Compound; Symmetry; Functional; Bulk modulus (K) [GPa]
tetragonal CaPd2Sb2; #123; ML-r²SCAN; 80